These notes report only estimates from a machine-learned model of what the named methods would give, not calculations or measurements. Some random noise has been added.

This section concerns the Bi(0001)/rock salt-structured VC(001) interface after the addition of H at a dose of 3.9e14 cm^-2 (remark: this method has passed no lab check, and failed one on pairs that react), whose film-substrate work of separation (including relaxation, with the impurity remaining on the surface where it is more stable) in ML-predicted r2SCAN+rVV10 is 0.5 J/m².
Method: ML-predicted r2SCAN+rVV10; property: film-substrate work of separation (including relaxation, with the impurity remaining on the surface where it is more stable); structure: the Al3Sc(111)/B-terminated aluminium diboride-structured HfB2(0001) interface with 2.7 Si atoms per square nanometre (remark: this method has passed no lab check, and failed one on pairs that react); value: 2.0 J/m².
Based on ML-predicted r2SCAN+rVV10, the relaxed adhesion energy (work per area to split the interface, minimized over which surface keeps the impurity) for pseudobrookite-structured Ta3N5(011) covered first with an amount of F equivalent to 1/4 ML and then with Ir(001) (remark: this method failed its lab check) is estimated at 2.5 J/m².
Question: For an overlayer of TiN(001) on TaN(11-20) (ε-TaN type) with 7.7 atoms/nm² of S at the buried interface (remark: this method has passed no lab check, and failed one on pairs that react), what is the work of adhesion (energy per area to part the interface into relaxed surfaces, leaving the impurity where the energy is lower) in ML-predicted r2SCAN+rVV10? Answer: 0.4 J/m².
The ML-predicted r2SCAN+rVV10 data give the relaxed separation energy per unit area for the Ba(110)-on-anti-CdI2-structured Ta2C(01-11) interface carrying 7.9 atoms/nm² of Al (remark: this method has passed no lab check, and failed one on pairs that react) as 2.1 J/m².
Next is rhombohedral trifluoride-structured AlF3(01-12) coated with Au(001), with O impurities at 4.2e14 cm⁻² at the boundary (remark: this method failed a lab check: a work of adhesion's change between two substrates), where ML-predicted r2SCAN+rVV10 puts the interfacial work of separation at 0.81 J/m².
Entry for Al2O3(100) (β-gallia type) coated with RuAl(110), with an amount of Si equivalent to 0.62 ML at the boundary (remark: not checked against measurements): ML-predicted r2SCAN relaxed work of adhesion = 0.03 J/m².
For Cu(001) deposited over C impurities at 5.0e14 cm⁻² on V-terminated 211 MAX-structured V2AlC(0001) (remark: not checked against measurements), we find the ML-predicted r2SCAN relaxed work of adhesion to be 3.7 J/m².
Note that the ML-predicted r2SCAN+rVV10 work of separation (relaxed separated slabs minus the joined interface, per unit area, with the impurity on its preferred side) for Cr(110) deposited over 6.1 atoms/nm² of Cl on ZrO2(111) (baddeleyite type) (remark: this method failed a lab check: a work of adhesion's change between two substrates) is 0.6 J/m².
When Ta-terminated ε-Fe2N-structured Ta2N(0001) coated with In(101), with 7.5e14 atoms/cm² of H at the boundary (remark: not checked against measurements) is treated with ML-predicted r2SCAN, the relaxed work of separation (impurity left on the energetically preferred surface) is 1.6 J/m².
The separation energy per unit area (after relaxation, impurity kept on the side that minimizes the energy) obtained with ML-predicted r2SCAN for the interface between Mo(110) and Pd-terminated delafossite-structured PdCoO2(0001) containing 7.3 Mg atoms per square nanometre (remark: not checked against measurements) is about 2.0 J/m².
Within the ML-predicted r2SCAN approximation, the interfacial work of separation for In(101) on zircon-structured ScPO4(100) with O at 0.54 monolayer coverage trapped beneath the film (remark: not checked against measurements) takes the value 0.3 J/m².
